Machine-learning estimates, not calculations

Q: What does ML-HSE06 give for tin substituting for aluminum beside boron replacing an aluminum atom in α-Al2O3?
A: The pair binding energy at total charge -3 is 0.86 eV.

Task: estimate the ML-HSE06 result for one Au atom in place of a host C atom and O substituting for Si on neighbouring sites in 4H-SiC.
Answer: binding energy for Au_C(0) + O_Si(+1) → Au_C–O_Si(+1) 3.02 eV

Q: What does surrogate r2SCAN give for C_Mg with a neighbouring V_Mg, q = 0 in MgO (rock-salt)?
A: The migration barrier is 3.12 eV.

Q: What does estimated HSE06 give for substitutional S on the N site and one Zn atom in place of a host B atom on neighbouring sites in cubic BN (remark: shallow levels aren't counted)?
A: The transition level above valence band (+1/0) is 0.44 eV.

Task: estimate the ML-predicted r2SCAN result for Ta_i with charge +1 in GaAs (zinc-blende).
Answer: rate-limiting migration barrier 1.58 eV

Q: What does ML-HSE06 give for C on S's site next to interstitial Na in zinc-blende ZnS (space group F-43m)?
A: The binding energy associated with C_S(-2) + Na_i(+1) → C_S–Na_i(-1) is 1.31 eV.

Q: What does ML-r2SCAN give for diffusing Co interstitials [+3] in wurtzite AlN?
A: The rate-limiting migration barrier is 2.92 eV.

Task: estimate the estimated HSE06 result for the B_Zn-Sr_In pair in crystalline InGaZnO4, with Ga and Zn ordered in rows.
Answer: binding energy with the Fermi level at mid-gap 0.63 eV

Task: estimate the ML-estimated HSE06 result for lanthanum substituting for gallium next to a missing nitrogen atom in wurtzite GaN.
Answer: complex binding energy with E_F at mid-gap 0.99 eV

Q: What does estimated HSE06 give for the Cu_i-K_i complex in α-quartz SiO2 (space group P3221) (remark: shallow levels aren't counted)?
A: The +2/0 thermodynamic level (from VBM) is 4.43 eV.

Task: estimate the estimated HSE06 result for vacancy-mediated Fe_Zr (V_Zr partner) carrying total charge -4 in ZrO2 (tetragonal).
Answer: migration barrier 2.76 eV

Task: estimate the surrogate HSE06 result for C in interstitial configuration in charge state -2 in ZnTe (space group F-43m) (zinc-blende).
Answer: migration barrier 0.9 eV